compound	space group	system	theory	result
(10-12)-oriented MgSc₃Cu₂PdRh surface	P6₃mc	-	an ML model of the study of adsorption in HSE06 (starting from r2SCAN's structures)	HSE06 adsorption energy of OH -2.18 eV
iron phosphide FeP₃	P-1	(-211) facet	an ML model of the study of adsorption in HSE06 (starting from r2SCAN's structures)	HSE06 adsorption energy of CO -1.52 eV
Mg3MnSe4	Pmn21	(010) surface	ML-DFT (r2SCAN)	O adsorption energy (r2SCAN) 1.06 eV
(-112)-oriented Hf₃In₉Co₄Ni₂Pd₃₆ surface	P1	-	ML-RPBE	Ead of H using RPBE -0.45 eV
(010)-oriented ordered MgTe₀.₇₅S₀.₂₅ surface	Pmm2	-	an ML model of the study of adsorption in HSE06 (starting from r2SCAN+rVV10's structures)	HSE06 adsorption energy of CO -0.38 eV
Ag-Cr-Pt compound Ag₉Cr₄Pt	P6₃/mmc	(10-10) facet	ML-RPBE	RPBE adsorption energy of CO -0.86 eV
(001)-oriented O₅Pt₄ surface	I4/mmm	-	ML-RPBE	Ead of O using RPBE 1.76 eV
lithium thallium titanium fluoride LiTlTiF₆	P312	(10-12) facet	an ML model of the study of adsorption in HSE06+D4 (starting from r2SCAN+rVV10's structures)	energy of adsorption of CO from the D4-corrected HSE06 hybrid functional -0.22 eV
Sr2Mo3Sn	R-3m	(0001) surface	an ML model of the study of adsorption in HSE06 (starting from r2SCAN's structures)	HSE06 adsorption energy of CO -1.95 eV
barium manganese osmium oxide Ba₃Mn₂OsO₉	R3m	(11-20) facet	an ML model of the study of adsorption in HSE06+D4 (starting from r2SCAN's structures)	energy of adsorption of OH from the D4-corrected HSE06 hybrid functional -0.76 eV
V-Ni-Pd compound VNi₂Pd	I4/mmm	(103) facet	ML-RPBE	RPBE adsorption energy of CO -1.56 eV
zinc titanium oxide ZnTiO₃	R-3	(0001) facet	an ML model of the study of adsorption in HSE06+D4 (starting from r2SCAN's structures)	energy of adsorption of NH₃ from the D4-corrected HSE06 hybrid functional -1.01 eV
Er-Mg compound ErMg₇	I4/mmm	(001) facet	ML-DFT (r2SCAN)	O adsorption energy (r2SCAN) -2.43 eV
Nb-Co-Rh-Zn compound NbCoRhZn	F-43m	(100) facet	ML-RPBE	Ead of O using RPBE -1.43 eV
(010)-oriented Mg₃TeSe₂ surface	Cc	-	an ML model of the study of adsorption in HSE06+D4 (starting from r2SCAN+rVV10's structures)	E_ads(O) from HSE06+D4 1.04 eV
chromium iridium nitride Cr₃Ir₄N₂	P6₃/mmc	(10-13) facet	an ML model of the study of adsorption in HSE06+D4 (starting from r2SCAN+rVV10's structures)	energy of adsorption of CO from the D4-corrected HSE06 hybrid functional -2.60 eV
hafnium tin oxide HfSnO₄	Pbcn	(311) facet	ML-RPBE	Ead of H using RPBE -0.51 eV
iridium tantalum antimonide IrTaSb	F-43m	(111) facet	ML-RPBE	RPBE adsorption energy of CH₃ 0.34 eV
ScAsPo	P213	(100) surface	ML-RPBE	Ead of N using RPBE 0.81 eV
Rh-Ag-Sn compound Rh₄Ag₃Sn	I4/mmm	(100) facet	ML-RPBE	RPBE adsorption energy of OOH 3.72 eV
Ta-Pt compound TaPt₃	P2₁/m	(112) facet	ML-RPBE	Ead of H using RPBE -0.35 eV
copper niobium selenide Cu₃NbSe₄	P-43m	(100) facet	an ML model of the study of adsorption in HSE06+D4 (starting from r2SCAN's structures)	energy of adsorption of CO from the D4-corrected HSE06 hybrid functional -1.23 eV
sodium barium nitride Na₁₆Ba₆N	Im-3m	(100) facet	an ML model of the study of adsorption in HSE06 (starting from r2SCAN's structures)	HSE06 adsorption energy of CO -0.87 eV
Ba-Ir-Sn compound BaIrSn	Pnma	(010) facet	ML-RPBE	Ead of H using RPBE -0.54 eV
Sc-Zn-Bi compound Sc₂ZnBi₄	P-4m2	(112) facet	ML-RPBE	Ead of H using RPBE 0.06 eV
(105)-oriented Ag₃SbSe₂ surface	Immm	-	an ML model of the study of adsorption in HSE06+D4 (starting from r2SCAN's structures)	E_ads(O) from HSE06+D4 1.65 eV
Rh-Pt compound RhPt	R-3m	(01-12) facet	ML-DFT (r2SCAN)	Cl adsorption energy (r2SCAN) -1.11 eV
calcium lanthanum tin germanide Ca₃La₃Sn₄Ge₂	R3m	(11-20) facet	ML-DFT (r2SCAN)	H adsorption energy (r2SCAN) -0.53 eV
(001)-oriented Ca₆Bi₂Sb₂TeAs surface	P-4m2	-	ML-RPBE	RPBE adsorption energy of COOH -0.37 eV
calcium aluminum oxide Ca₂Al₂O₅	P2₁/c	(001) facet	ML-DFT (r2SCAN)	N adsorption energy (r2SCAN) 1.84 eV
titanium vanadium carbide TiV₂C	Cmmm	(110) facet	ML-RPBE	Ead of O using RPBE -2.81 eV
Nb15Rh	Pm-3m	(100) surface	ML-RPBE	Ead of H using RPBE -0.77 eV